Predictions of a model fitted to DFT

Ba2BiInO6 (P63), at 300 K
functional: ML-DFT (r2SCAN)
lattice thermal conductivity κl in the absence of isotopic disorder: 2.00 W/m-K

CaAs2O4 (P2/m)
functional: ML-DFT (r2SCAN)
κL (avg., isotopically pure, 300 K, r2SCAN-BTE): 4.7 W/m-K

AmGeF7 (P21), at 300 K
functional: ML-DFT (r2SCAN)
lattice thermal conductivity κl in the absence of isotopic disorder: 1.50 W/m-K

RaCa11Se4O24 (I41/a), temperature: 300
functional: ML-r2SCAN+rVV10
κL (avg., isotopically pure, 300 K, r2SCAN-BTE): 2.17 W/m-K

FrBePO4 (Pna21), at 300 K
functional: ML-DFT (r2SCAN)
lattice thermal conductivity κl in the absence of isotopic disorder: 1.80 W/m-K

N2S3O2 (C2/c), temperature: 300
functional: ML-DFT (r2SCAN)
κL (avg., isotopically pure, 300 K, r2SCAN-BTE): 1.68 W/m-K

BeSn2O3 (Cmcm)
functional: ML-r2SCAN+rVV10
κL (avg., isotopically pure, 300 K, r2SCAN-BTE): 5.5 W/m-K

TiGeO4 (I41/amd)
functional: ML-DFT (r2SCAN)
κL (avg., isotopically pure, 300 K, r2SCAN-BTE): 5.1 W/m-K

BeGaBO4 (I-4)
functional: ML-DFT (r2SCAN)
κL (avg., isotopically pure, 300 K, r2SCAN-BTE): 45 W/m-K

K4CrO5 (I4)
functional: ML-DFT (r2SCAN)
κL (avg., isotopically pure, 300 K, r2SCAN-BTE): 1.15 W/m-K

Al3Fe2BTe3O18 (C2), temperature: 300
functional: ML-DFT (r2SCAN)
κL (avg., isotopically pure, 300 K, r2SCAN-BTE): 14.5 W/m-K

Ca2Ag2SiO5 (P-1), at 300 K
functional: ML-DFT (r2SCAN)
lattice thermal conductivity κl in the absence of isotopic disorder: 1.50 W/m-K

Li3CuIn4Te8 (P-4)
functional: ML-r2SCAN+rVV10
κL (avg., isotopically pure, 300 K, r2SCAN-BTE): 3.9 W/m-K

MgSiAs2 (I-42d)
functional: ML-r2SCAN+rVV10
κL (avg., isotopically pure, 300 K, r2SCAN-BTE): 20.4 W/m-K

Li7BiMn2HgTeO12 (C2)
functional: ML-DFT (r2SCAN)
κL (avg., isotopically pure, 300 K, r2SCAN-BTE): 1.90 W/m-K

Ag3Al2Ge3P6 (I-43m), at 300 K
functional: ML-DFT (r2SCAN)
lattice thermal conductivity κl in the absence of isotopic disorder: 1.06 W/m-K